Estimated by a model fitted to DFT

compound	symmetry	case	method	remark	result
rhombohedral LaAlO3	-	V_Al defect as a nearest neighbour of a single Ga atom replacing Al	surrogate HSE06	-	reaction energy gain for Ga_Al(0) + v_Al(+2) → Ga_Al–v_Al(+2) 0.05 eV
WSe2 (tungsten diselenide)	P63/mmc	interstitial vanadium diffusion, bulk 2H, q=+1	surrogate DFT-r2SCAN	-	migration barrier 1.17 eV
monoclinic HfO2	P21/c	nearest-neighbour configuration of N at an interstitial site and a single O vacancy	estimated HSE06	-	pair binding energy at total charge -1 3.81 eV
hexagonal BN	-	complex of silicon substituting for boron and a Zr_B substitution	ML-HSE06	-	stabilization energy of the pair in Si_B(-1) + Zr_B(0) → Si_B–Zr_B(-1) 1.48 eV
zinc-blende GaAs	-	F occupying one As site directly beside Si at a site normally held by Ga	ML-predicted HSE06	-	binding energy (positive if they attract) (between neutral defects) 0.77 eV
TiC	Fm-3m	vacancy-mediated germanium diffusion, rock-salt, on Ti's site, paired with a vacancy of Ti	ML-r2SCAN	-	hopping barrier for long-range diffusion 4.76 eV
3C-SiC	-	H_i interstitial beside Pd at a C site	ML-HSE06	-	neutral-state association energy 2.44 eV
beta-Ga2O3	C2/m	Mg on Ga's site next to interstitial N	ML-estimated HSE06	-	binding energy (positive if they attract) (Mg_Ga(-1) + N_i(+1) → Mg_Ga–N_i(0)) 0.79 eV
InGaZnO4	P2/m	nearest-neighbour pair of Na on the Ga sublattice and a vacant Zn site, an ordered alloy	ML-predicted HSE06	shallow levels aren't counted	-1/-3 charge-state transition energy above the VBM 2.08 eV
wurtzite AlN	-	complex of Be in place of one Al atom and a K atom at an interstitial site	ML-predicted HSE06	-	defect-pair binding energy for Be_Al(-1) + K_i(+1) → Be_Al–K_i(0) 1.13 eV
HfZrO4	Pc	beryllium substituting for zirconium paired with titanium replacing a hafnium atom, an ordered alloy	estimated HSE06	shallow levels aren't counted	ε(-3/-4) − E_V 5.35 eV
low quartz (SiO2)	-	substitutional Ca on the Si site paired with P occupying one Si site at nearest-neighbour distance	ML-predicted HSE06	shallow levels aren't counted	0/-1 thermodynamic level below the CBM 5.46 eV
2H-MoS2	P63/mmc	In_Mo-Ta_Mo pair	ML-HSE06	shallow levels aren't counted	ε(-2/-3) above the valence band maximum 0.88 eV
quartz-type GeO2	-	Si_Ge-C_i pair	surrogate HSE06	shallow levels aren't counted	transition level for +1/0 relative to the VBM 3.42 eV
α-Ge	-	Zn_Ge-Zn_Ge complex	estimated HSE06	-	binding energy (positive if they attract) (between neutral defects) -0.11 eV
monoclinic ZrO2	P21/c	first-neighbour pair formed by Lu occupying one Zr site and the Ge-on-Zr substitution	estimated HSE06	-	binding energy in the neutral charge state 0.59 eV
α-Al2O3	-	fluorine replacing an oxygen atom paired with a cobalt atom at an interstitial site	surrogate HSE06	shallow levels aren't counted	energy of the +1/0 transition above the valence band top 6.25 eV
bixbyite In2O3	-	substitutional Ni on the In site directly beside the H interstitial	ML-estimated HSE06	-	binding energy (Fermi level at the conduction band's bottom) 0.97 eV
diamond cubic Si	Fd-3m	one Co atom in an interstitial position directly beside the Cl_i defect	estimated HSE06	-	binding energy associated with Cl_i(0) + Co_i(+1) → Cl_i–Co_i(+1) 0.5 eV
wurtzite GaN	-	B_Ga-Cu_i pair	ML-estimated HSE06	shallow levels aren't counted	energy of the +2/+1 transition above the valence band top 0.81 eV
ZnTe	F-43m	Ti-on-Zn substitution adjacent to Cr at an interstitial site	ML-HSE06	-	defect-pair binding energy for Ti_Zn(+1) + Cr_i(+1) → Ti_Zn–Cr_i(+2) 0.04 eV
zircon (ZrSiO4)	-	Y on the Zr site beside Mo at a Zr site	ML-HSE06	shallow levels aren't counted	thermodynamic -1/-2 level above the valence band 5.43 eV
fluorite CaF2	-	Si on Ca's site next to interstitial N	surrogate HSE06	-	energy lowering upon pairing, Si_Ca(+2) + N_i(+2) → Si_Ca–N_i(+4) -0.34 eV
cubic GaP	-	nearest-neighbor pair of a P vacancy and In substituting for Ga	ML-estimated HSE06	-	binding energy (positive if they attract) (In_Ga(0) + v_P(+1) → In_Ga–v_P(+1)) 0.67 eV
zinc-blende ZnSe	-	Pd_int with charge 0	ML-HSE06	-	diffusion barrier 0.4 eV
rutile SnO2	P42/mnm	1NN complex of substitutional F on the O site with Te on the O sublattice	ML-estimated HSE06	shallow levels aren't counted	distance of the +7/+5 level below the conduction band 2.61 eV
zinc-blende InP	F-43m	Ba_In-V_In pair	ML-predicted HSE06	-	binding energy (positive if they attract) (Ba_In(+1) + v_In(0) → Ba_In–v_In(+1)) 1.75 eV
B4 ZnO	-	substitutional Ti on the Zn site paired with Sn occupying one Zn site at nearest-neighbour distance	ML-HSE06	-	binding energy of the complex formed via Sn_Zn(+1) + Ti_Zn(+1) + e⁻ → Sn_Zn–Ti_Zn(+1) 0.16 eV
β-Si3N4	-	magnesium on the silicon site paired with a Na_Si substitution	surrogate HSE06	-	binding energy (positive if they attract) (Mg_Si(0) + Na_Si(0) → Mg_Si–Na_Si(0)) 1.97 eV
hexagonal La2O3	-	single Mo atom replacing La directly beside the N_i defect	ML-estimated HSE06	-	pair binding energy at total charge -1 0.84 eV
YF3	Pnma	mobile interstitial Au in charge state +3, orthorhombic	estimated r2SCAN	-	migration energy 2.01 eV
sinoite (Si2N2O)	-	complex of a S atom occupying an O site and a H atom at an interstitial site	ML-HSE06	-	binding energy when E_F lies at the conduction band's bottom -0.06 eV